ML estimates (not simulated directly):

Task: estimate the ML-PBEsol+U result for scandium chromite (R-3) (remark: without LO-TO splitting).
Answer: top zone-centre optical mode 658 cm-1

Task: estimate the ML-r²SCAN+rVV10 result for C6H4Cl2As2NiS (Pmma) (remark: without LO-TO splitting).
Answer: top zone-centre optical mode 3012 cm-1

Task: estimate the ML-DFT-r2SCAN result for LiWO2(NO3) (Pbcn) (remark: without LO-TO splitting).
Answer: top zone-centre optical mode 1446 cm-1

Q: What does ML-DFT-r2SCAN give for Na2YCdF8 (Pmmm) (remark: without LO-TO splitting)?
A: The top zone-centre optical mode is 452 cm-1.

Q: What does ML-DFT-r2SCAN give for Li5N6 (P6_3/mcm) (remark: without LO-TO splitting)?
A: The top zone-centre optical mode is 1832 cm-1.

Task: estimate the ML-DFT-r2SCAN result for KB4O6F (C2) (remark: without LO-TO splitting).
Answer: top zone-centre optical mode 1494 cm-1

Task: estimate the ML-DFT-r2SCAN result for NiCoO4 (Pm) (remark: without LO-TO splitting).
Answer: top zone-centre optical mode 734 cm-1

Task: estimate the ML-DFT-r2SCAN result for Sr7BiGa6O18 (C2/c) (remark: without LO-TO splitting).
Answer: top zone-centre optical mode 770 cm-1

Task: estimate the ML-r²SCAN+rVV10 result for SiC2N6H12F6 (C2/m) (remark: without LO-TO splitting).
Answer: top zone-centre optical mode 3732 cm-1

Q: What does ML-DFT-r2SCAN give for Ga2CdSe2S2 (C2) (remark: without LO-TO splitting)?
A: The top zone-centre optical mode is 338 cm-1.

Task: estimate the ML-DFT-r2SCAN result for Mo2Ag3Y3S4O24 (Pmm2) (remark: without LO-TO splitting).
Answer: top zone-centre optical mode 1204 cm-1

Q: What does ML-r²SCAN+rVV10 give for KSb3Se5 (P21/c) (remark: without LO-TO splitting)?
A: The top zone-centre optical mode is 233 cm-1.

Q: What does ML-DFT-r2SCAN give for gallium metaphosphate (P2_1/c) (remark: without LO-TO splitting)?
A: The top zone-centre optical mode is 1353 cm-1.

Task: estimate the ML-r²SCAN+rVV10 result for cupric triflate (P-1) (remark: without LO-TO splitting).
Answer: top zone-centre optical mode 1322 cm-1

Q: What does ML-HSEsol give for CoScLiSb (F-43m) (remark: without LO-TO splitting)?
A: The top zone-centre optical mode is 371 cm-1.

Task: estimate the ML-r²SCANh result for SnNb5Ga5O18 (P3) (remark: without LO-TO splitting).
Answer: top zone-centre optical mode 857 cm-1

Task: estimate the ML-r²SCAN+rVV10 result for In4HgAs4Se (R3m) (remark: without LO-TO splitting).
Answer: top zone-centre optical mode 230 cm-1

Task: estimate the ML-DFT-r2SCAN result for Ag3SeS (P-1) (remark: without LO-TO splitting).
Answer: top zone-centre optical mode 278 cm-1

Task: estimate the ML-r²SCAN+U result for Fe4Sr2Po2O15 (C2) (remark: without LO-TO splitting).
Answer: top zone-centre optical mode 669 cm-1

Task: estimate the ML-DFT-r2SCAN result for SrCa3Si8O8N8 (P1) (remark: without LO-TO splitting).
Answer: top zone-centre optical mode 1114 cm-1

Q: What does ML-r²SCANh give for TiTeO4 (Cc) (remark: without LO-TO splitting)?
A: The top zone-centre optical mode is 847 cm-1.

Task: estimate the ML-DFT-r2SCAN result for Tb2Se4O11 (C2/c) (remark: without LO-TO splitting).
Answer: top zone-centre optical mode 900 cm-1

Task: estimate the ML-DFT-r2SCAN result for gallium orthoborate (P2_1) (remark: without LO-TO splitting).
Answer: top zone-centre optical mode 1394 cm-1

Q: What does ML-DFT-r2SCAN give for Pt2PdMgO6 (P4bm) (remark: without LO-TO splitting)?
A: The top zone-centre optical mode is 702 cm-1.

Q: What does ML-DFT-r2SCAN give for Cu25PSe16 (Cmmm) (remark: without LO-TO splitting)?
A: The top zone-centre optical mode is 313 cm-1.

Task: estimate the ML-DFT-r2SCAN result for ThMg2S4 (Imma) (remark: without LO-TO splitting).
Answer: top zone-centre optical mode 368 cm-1

Task: estimate the ML-DFT-r2SCAN result for Cu4Y4O4Se3S (P4mm) (remark: without LO-TO splitting).
Answer: top zone-centre optical mode 548 cm-1

Task: estimate the ML-r²SCAN+rVV10 result for RbMgCl3 (P63/mmc) (remark: without LO-TO splitting).
Answer: top zone-centre optical mode 379 cm-1

Task: estimate the ML-DFT-r2SCAN result for TaNbSnO6 (P4_2nm) (remark: without LO-TO splitting).
Answer: top zone-centre optical mode 851 cm-1

Task: estimate the ML-DFT-r2SCAN result for MnPr2SrS5 (I4/mcm) (remark: without LO-TO splitting).
Answer: top zone-centre optical mode 384 cm-1

Task: estimate the ML-HSEsol result for Zn3MgSi4P8 (Cc) (remark: without LO-TO splitting).
Answer: top zone-centre optical mode 512 cm-1

Q: What does ML-DFT-r2SCAN give for RbBAs2O7 (P-1) (remark: without LO-TO splitting)?
A: The top zone-centre optical mode is 1165 cm-1.